Estimated by a model fitted to DFT

[ML-HSE06] cubic Y2O3, Cl atom occupying an O site next to an O vacancy: charge-conserving binding energy for Cl_O(+1) + v_O(+2) → Cl_O–v_O(+3) = 0 eV
[surrogate HSE06] polar orthorhombic HfO2 (space group Pca21), O_Hf-V_Hf pair: equilibrium binding energy at the host's own trapped hole's level = 0.45 eV
[ML-predicted HSE06] zinc-blende SiGe (space group F-43m), nearest-neighbor pair of C on the Si site and Bi on the Ge site, an ordered alloy (remark: shallow levels aren't counted): thermodynamic 0/-1 level above the valence band = 1.07 eV
[ML-predicted HSE06] zinc-blende BAs, nearest-neighbor pair of interstitial Mn and Ta replacing a B atom: Fermi-level-dependent binding energy at mid-gap = 0.48 eV
[ML-estimated HSE06] β-Ga2O3, nearest-neighbor pair of Sc replacing a Ga atom and As in place of one O atom (remark: shallow levels aren't counted): ε(0/-1) above the valence band maximum = 2.72 eV
[estimated HSE06] quartz (SiO2) (space group P3221), C atom occupying an O site next to substitutional P on the O sublattice (remark: shallow levels aren't counted): location of ε(+3/+2) above the valence band edge = 0.45 eV
[estimated HSE06] hafnon, HfSiO4, substitutional magnesium on the hafnium sublattice next to a missing silicon atom: charge-neutral pair binding energy = 1.5 eV
[ML-HSE06] baddeleyite (ZrO2), Cl occupying one O site directly beside C on the Zr sublattice: binding energy of the +1 complex = 1.98 eV
[ML-HSE06] Hf0.5Zr0.5O2 in hafnia's polar orthorhombic form, with Hf and Zr in alternate (001) planes, 1NN complex of the Zr vacancy with an extra Na atom between lattice sites (remark: shallow levels aren't counted): -1/-3 transition level relative to the CBM (downward) = 3.86 eV
[ML-predicted HSE06] silicon, one Be atom in place of a host Si atom in the first coordination shell of the Si interstitial: binding energy for all-neutral constituents = 4.19 eV
[ML-r2SCAN] TiSi2, Si-site Y with an adjacent Si vacancy, C54: energy barrier for diffusion (excluding formation) = 1.82 eV
[ML-predicted HSE06] beta-Si3N4 (space group P63/m), Al-on-Si substitution with Al on the Si sublattice as its nearest neighbour: fixed-charge binding energy for Al_Si(0) + Al_Si(0) + h⁺ → Al_Si–Al_Si(+1) = 0.33 eV
[surrogate HSE06] zinc-blende GaAs (space group F-43m), complex of Cu on the Ga site and Nb on the Ga site: reaction energy gain for Cu_Ga(-2) + Nb_Ga(0) → Cu_Ga–Nb_Ga(-2) = 0.11 eV
[ML-estimated HSE06] zinc-blende GaP, N interstitial as a nearest neighbour of one Zn atom in place of a host Ga atom (remark: shallow levels aren't counted): location of ε(0/-1) above the valence band edge = 0.97 eV
[ML-predicted HSE06] bixbyite Sc2O3, Mg on Sc's site next to Te on O's site (remark: shallow levels aren't counted): position of the +4/+3 level above the VBM = 0.1 eV
[ML-predicted DFT (r2SCAN)] zinc-blende ZnS, interstitial vanadium diffusion, net charge 0: migration barrier = 0.99 eV